Properties predicted by machine learning for possibly hypothetical materials (not simulated directly):

When a neutral Hf vacancy in Hf6NiF2 in P3m1 (Hf-rich) is calculated with ML-DFT (r2SCAN), the E_form is 2.4 eV.

When a neutral O vacancy in AgAs3Se2SO3 in P-1 (O-rich) is calculated with ML-DFT (r2SCAN), the E_form is 2.4 eV.